ML-DFT-r2SCAN predicts that CuZr on amorphous Al2O3 (remark: a learned potential made the glass; this method failed a lab check) has a metal gate effective work function of 3.73 eV.
ML-DFT-r2SCAN gives Al3W on amorphous HfO2 (remark: a learned potential made the glass; this method failed a lab check) a metal gate effective work function of 3.53 eV.
ML-DFT-r2SCAN predicts that AuNi/a-HfO$_{2}$ (remark: a learned potential made the glass; this method failed a lab check) has a metal gate effective work function of 4.62 eV.
ML-DFT-r2SCAN predicts that Au$_{3}$Mg/a-HfO$_{2}$ (remark: a learned potential made the glass; this method failed a lab check) has a metal gate effective work function of 4.02 eV.
ML-DFT-r2SCAN gives crystalline Ga3Sc on amorphous Al2O3 (remark: a learned potential made the glass; this method failed a lab check) a metal gate effective work function of 3.79 eV.
ML-DFT-r2SCAN gives largely disordered LaMo/a-Al$_{2}$O$_{3}$, with 2 O/nm² at the interface (remark: a learned potential made the glass; this method failed a lab check) a metal gate effective work function of 3.05 eV.
ML-DFT-r2SCAN predicts that crystalline HfTl/a-HfO$_{2}$ (remark: a learned potential made the glass; this method failed a lab check) has a metal gate effective work function of 3.59 eV.
ML-DFT-r2SCAN gives crystalline Ag$_{3}$Hf/a-ZrO$_{2}$, with 2 O/nm² at the interface (remark: a learned potential made the glass; this method failed a lab check) a metal gate effective work function of 3.81 eV.